Estimates for ideal, clean interfaces

- Fm-3m ZrB12(110) on Pm-3m TbMg(100): ML-estimated r2SCAN+rVV10 work of separation 3.84 J/m²
- P42/mnm CoGa3(100) on F-43m CuI(110): ML-estimated r2SCAN+rVV10 (remark: this method failed a lab check: work of separation) work of separation 0.89 J/m²
- BaAg$_{5}$ (11$\bar{2}$1) deposited on LiPb (11$\bar{2}$0): ML-estimated r2SCAN+rVV10 work of separation 1.11 J/m²
- hexagonal Co (0001) deposited on Nb$_{3}$Te (111): ML-estimated r2SCAN+rVV10 work of separation 3.58 J/m²
- Ti$_{2}$Se (010) deposited on YCu$_{5}$ (10$\bar{1}$0): ML-estimated r2SCAN+rVV10 work of separation 2.39 J/m²
- Ru (10$\bar{1}$0) deposited on Fe$_{3}$Si (100): ML-estimated r2SCAN+rVV10 work of separation 5.53 J/m²
- Ir (001) on top of baddeleyite-type HfO$_{2}$ (001): ML-estimated r2SCAN+rVV10 (remark: this method failed a lab check: a work of adhesion's change between two substrates) work of separation 1.82 J/m²
- Ta$_{2}$C (0001) deposited on Zr (0001): ML-estimated r2SCAN+rVV10 work of separation 4.79 J/m²